Task: estimate the ML-r2SCAN result for Zr3RhPtAuMg3 (P-6, no. 174).
Answer: maximum plasma frequency 4.37 eV

Q: What does ML-r2SCAN+rVV10 give for ZnC2Bi (R3m, no. 160)?
A: The maximum plasma frequency is 6.59 eV.

Task: estimate the ML-r2SCAN result for Pd4Mn3Cr (P1).
Answer: maximum plasma frequency 2.96 eV

Task: estimate the ML-r2SCAN result for SrAgGa (P-6m2).
Answer: maximum plasma frequency 5.72 eV

Task: estimate the ML-r2SCAN result for Pd6Ge5Al (Cmmm, no. 65).
Answer: maximum plasma frequency 5.81 eV

Q: What does ML-r2SCAN give for Ba3Nb3In5Ru2Au2 (R3m, no. 160)?
A: The maximum plasma frequency is 2.32 eV.

Q: What does ML-r2SCAN give for ThCuZn3 (I4mm, no. 107)?
A: The maximum plasma frequency is 5.38 eV.

Task: estimate the ML-r2SCAN result for Dy9MnAl12GePd (Pnma, no. 62).
Answer: maximum plasma frequency 1.99 eV

Task: estimate the ML-r2SCAN result for FeCo3As4 (Pm, no. 6).
Answer: maximum plasma frequency 3.24 eV

Q: What does ML-r2SCAN give for Zr2Ru5Y2Cu (P4/mbm, no. 127)?
A: The maximum plasma frequency is 4.22 eV.

Q: What does ML-r2SCAN give for SrPtBO6 (I-4, no. 82)?
A: The maximum plasma frequency is 0.75 eV.

Q: What does ML-r2SCAN give for Ta4Pd (I4/mmm, no. 139)?
A: The maximum plasma frequency is 5.89 eV.

Q: What does ML-r2SCAN+rVV10 give for CsPt4Ge3 (P4/mmm)?
A: The maximum plasma frequency is 5.32 eV.

Task: estimate the ML-r2SCAN+rVV10 result for Sr12Hf3AlGa2N3 (I4/mmm, no. 139).
Answer: maximum plasma frequency 1.63 eV

Q: What does ML-r2SCAN give for LaY2Al (Immm, no. 71)?
A: The maximum plasma frequency is 3.74 eV.

Task: estimate the ML-r2SCAN result for Ca3Sn2C2 (I4/mmm).
Answer: maximum plasma frequency 5.15 eV

Task: estimate the ML-r2SCAN result for Ti2Te (Ama2).
Answer: maximum plasma frequency 1.92 eV

Task: estimate the ML-r2SCAN result for Hf5Ti10Be3N18 (P4/mmm, no. 123).
Answer: maximum plasma frequency 5.62 eV

Task: estimate the ML-r2SCAN result for LiAl7Co21Ag28 (P1, no. 1).
Answer: maximum plasma frequency 4.77 eV

Q: What does ML-r2SCAN give for Y3Ni2CoIn3 (P-62m, no. 189)?
A: The maximum plasma frequency is 3.54 eV.

Task: estimate the ML-r2SCAN result for Hf3Au2Zn4 (C2/m, no. 12).
Answer: maximum plasma frequency 5.95 eV

Task: estimate the ML-r2SCAN result for Ca2CuSi2 (C2/m).
Answer: maximum plasma frequency 3.84 eV

Task: estimate the ML-r2SCAN result for ordered YTaGe0.5Si0.5 (P4mm, no. 99).
Answer: maximum plasma frequency 3.92 eV

Q: What does ML-r2SCAN+rVV10 give for Na2Hf6N7 (R-3m, no. 166)?
A: The maximum plasma frequency is 4.70 eV.

Task: estimate the ML-r2SCAN+rVV10 result for Ba2HgScSe5 (Cmc21, no. 36).
Answer: maximum plasma frequency 2.19 eV

Task: estimate the ML-r2SCAN result for Y3RhPt2In3 (P-62m, no. 189).
Answer: maximum plasma frequency 4.56 eV

Q: What does ML-r2SCAN give for InHf2Zn2 (P4/mbm, no. 127)?
A: The maximum plasma frequency is 3.79 eV.

Q: What does ML-r2SCAN give for LaCu5Si2 (Pmc21)?
A: The maximum plasma frequency is 3.99 eV.

Q: What does ML-r2SCAN give for Pd3PtAg4 (Immm, no. 71)?
A: The maximum plasma frequency is 6.06 eV.

Q: What does ML-r2SCAN give for V5CoPd4 (P4/mmm, no. 123)?
A: The maximum plasma frequency is 4.08 eV.

Task: estimate the ML-r2SCAN result for Hf6Ga5 (Imma, no. 74).
Answer: maximum plasma frequency 2.47 eV

Q: What does ML-r2SCAN give for CaSc2Al2 (I4/mmm, no. 139)?
A: The maximum plasma frequency is 3.30 eV.